Calculated results with some random noise added

Compound & Space group & System & Functional & Result \\
\hline
monoclinic HfO2 & P21/c & Al on Hf's site next to interstitial H & approximate hybrid DFT (HSE06) & E(0/-2) - E_VBM 4.72 eV \\
4H-SiC & - & defect pair of the carbon self-interstitial and gallium replacing silicon & approximate hybrid DFT (HSE06) & E(0/-1) - E_VBM 1.9 eV \\